# ML estimates for known or invented materials

[ML-r²SCAN+rVV10] Ag1 Ba8 P4 Sb3 Zn4 (space group #9), at 300 K: tunnelling percent of conductivity = 16.1
[ML-r²SCAN] Ag1 Ba2 Bi1 Te1 (space group #194), at 300 K: tunnelling percent of conductivity = 5.2
[ML-r²SCAN] K6 Mg1 O4 (space group #186), at 300 K: tunnelling percent of conductivity = 21.2
[ML-r²SCAN] Ba1 Fe2 O9 Sn1 Zn3 (space group #147), at 300 K: tunnelling percent of conductivity = 14.6